ML-r2SCAN predicts that BiNiV6As in P-31m, #162 has an interband ε_2 at 3 eV of 19.6. ML-r2SCAN+rVV10 gives Sb10PN2 in R-3m a phonon free energy at 200 K of -2.5 meV atom⁻¹. ML-r2SCAN gives CoCaBaGeSi2 in Fmmm, #69 an elastic stiffness C66 of 34.0 GPa. ML-r2SCAN predicts that Ga4Hf10Pu2C7Cl in P63/mmc, #194 has a density of states at the Fermi level of 0.313 per eV per atom. ML-r2SCAN gives ZnMgCa in P4/nmm, #129 an ε_2 at 633 nm of 11.1. ML-r2SCAN shifted to the HSE06 gap + spin-orbit coupling predicts that K4La3BiO8 in R-3m has a direct absorption edge (α = 10 μm⁻¹) of 4.13 eV. ML-r2SCAN with HSE06 band edges gives the HfC–Si(110) interface (remark: this method failed a lab check) a p-type SBH of 0.67 eV. ML-r2SCAN gives PdGeS3 in Pbam, #55 (calculated at 300 K) a median τ_ph (heat carriers) of 20.3 ps. ML-r2SCAN gives La2PtBiN in P4/mmm an absorption cross section per unit volume of a small sphere in water from 400 to 700 nm of 13.7 μm²/μm³. ML-r2SCAN+U gives Ni2Mn3Mg4O14 in Cmm2, #35 an energy difference from the first conduction band to the next with the same spin of 0.06 eV. ML-r2SCAN gives Au2AgCoBa6 in R3, #146 an elastic stiffness C33 of 28 GPa. ML-r2SCAN shifted to the HSE06 gap + spin-orbit coupling gives U3BaRb4O12 in Im-3m, #229 an ideal PCE at 0.5 μm absorber thickness (direct transitions only) of 0.5 %. ML-r2SCAN+rVV10 predicts that AgScBaS3 in Pnma, #62 has an estimated lowest direct bandgap of 1.42 eV. ML-r2SCAN+U+rVV10 shifted to the HSE06 gap gives Fe2AgFrI8 in C2/m, #12 a refractive-index anisotropy at 589 nm of 0.225. ML-r2SCAN gives Sc3Si5 in Fdd2, #43 an interband ε_2 at 0.5 eV of 56. ML-r2SCAN gives Ca2Ta2Ir3 in C2/m an average imaginary part of the interband relative permittivity (800–2500 nm) of 24.4.